# Estimates from a network trained on simulations for materials that may not exist (not calculations)

At the ML-r²SCAN level, Mg5Pd4Au [P4/mmm] shows a ρ × λ (worst axis) of 12.1 ×10⁻¹⁶ Ω m².

According to ML-r²SCAN, PdPt2Ag6 [C2/m] has a ρ × λ (worst axis) of 15.4 ×10⁻¹⁶ Ω m².

At the ML-r²SCAN level, CuCo2MnS4 [I-42m] shows a ρ × λ (worst axis) of 47.0 ×10⁻¹⁶ Ω m².

According to ML-r²SCAN, Ag5AuCu6 [Cmmm] has a ρ × λ (worst axis) of 9.7 ×10⁻¹⁶ Ω m².

According to ML-r²SCAN, Y6AsSe5 [C2/m] has a ρ × λ (worst axis) of 20.5 ×10⁻¹⁶ Ω m².

According to ML-r²SCAN, Ni6VPd [P2/m] has a ρ × λ (worst axis) of 15.7 ×10⁻¹⁶ Ω m².

At the ML-r²SCAN level, Mg5TaNb14Rh2W [P3m1] shows a ρ × λ (worst axis) of 24.1 ×10⁻¹⁶ Ω m².

At the ML-r²SCAN level, Hf2TiInO [P4/mmm] shows a ρ × λ (worst axis) of 23.9 ×10⁻¹⁶ Ω m².

At the ML-r²SCAN level, SrCuOS [P6_3mc] shows a ρ × λ (worst axis) of 92 ×10⁻¹⁶ Ω m².

At the ML-r²SCAN level, NiPtGa2 [Cmcm] shows a ρ × λ (worst axis) of 15.8 ×10⁻¹⁶ Ω m².

According to ML-r2SCAN+rVV10, BaAu2GeMg [I-4m2] has a ρ × λ (worst axis) of 26.9 ×10⁻¹⁶ Ω m².

At the ML-r²SCAN level, Be2CoNi3 [Cmmm] shows a ρ × λ (worst axis) of 14.4 ×10⁻¹⁶ Ω m².

At the ML-r²SCAN level, Sr2AlZn2 [C2/m] shows a ρ × λ (worst axis) of 41.7 ×10⁻¹⁶ Ω m².

According to ML-r²SCAN, ordered Hf0.5Zr0.5PdAuGa [P-4m2] has a ρ × λ (worst axis) of 14.2 ×10⁻¹⁶ Ω m².

At the ML-r²SCAN level, Y2Mg2Cu [Cmc2_1] shows a ρ × λ (worst axis) of 39.0 ×10⁻¹⁶ Ω m².

At the ML-r²SCAN level, La2Ni12P7 [P-6] shows a ρ × λ (worst axis) of 53 ×10⁻¹⁶ Ω m².